# Predictions of a model fitted to DFT for materials that may not exist

Task: estimate the ML-r2SCAN shifted to the HSE06 gap result for Sr3Al2Zn2As2S11 (R3c).
Answer: efficiency of an ideal solar cell 0.5 μm thick by direct absorption 1.1 %